| crystal | symmetry | case | functional | remark | result |
|---|---|---|---|---|---|
| AlHfZrOx glass (Al:Hf:Zr = 61:22:17) | - | - | ML-r2SCAN+rVV10 | a learned potential made the glass | formation energy per atom (E_form) -3.43 eV per atom |
| CaZnCoF6 | P-31c | Va_Co migration, ion charge: 1, path: the easiest | ML-r2SCAN+U on a learned potential's paths | - | Em 1.37 eV |